# Properties predicted by machine learning

Calculations on a (11-1)-oriented surface of C9H9BrO (No. 14) (from the bulk band edges) with ML-r2SCAN yield a valence band maximum below the vacuum level of 5.64 eV. Calculations on the (100) surface of BaAu3GaS4 (C2/m) (from the bulk band edges) with ML-HSE06 yield a valence band maximum below the vacuum level of 5.11 eV. Calculations on a (20-1)-oriented surface of HfAl2Zn2Ag2S8 (No. 1) (from the bulk band edges) with ML-HSE06 yield a valence band maximum below the vacuum level of 6.93 eV. Calculations on a (0001)-oriented surface of ordered K0.5Na0.5F (No. 166) (from the bulk band edges) with ML-HSE06 yield a valence band maximum below the vacuum level of 6.86 eV. Calculations on a (01-12)-oriented surface of CaCd4S5 (No. 156) (from the bulk band edges) with ML-r2SCAN+rVV10 yield a valence band maximum below the vacuum level of 5.93 eV. Calculations on a (100)-oriented surface of B1 aluminum nitride (from the bulk band edges) with ML-HSE06 yield a valence band maximum below the vacuum level of 5.24 eV. With ML-r2SCAN+rVV10, we obtain for a (001)-oriented surface of Be16Cd3CuSe20 (No. 129) (from the bulk band edges) a valence band maximum below the vacuum level of 5.08 eV. Calculations on a (100)-oriented surface of Ca3ZnTe4 (No. 215) (from the bulk band edges) with ML-HSE06 yield a valence band maximum below the vacuum level of 6.26 eV. Calculations on a (110)-oriented surface of Tl2Sn2S3 (No. 15) (from the bulk band edges) with ML-r2SCAN+rVV10 yield a valence band maximum below the vacuum level of 4.55 eV. With ML-r2SCAN+rVV10, we obtain for a (101)-oriented surface of HfGeO3 (No. 62) (from the bulk band edges) a valence band maximum below the vacuum level of 5.45 eV. Calculations on a (001)-oriented surface of LiNb3O8 (lithium triniobate) (No. 14) (from the bulk band edges) with ML-r2SCAN yield a valence band maximum below the vacuum level of 9.03 eV. With ML-r2SCAN, we obtain for a (001)-oriented surface of CaYO2F (No. 11) (from the bulk band edges) a valence band maximum below the vacuum level of 5.65 eV.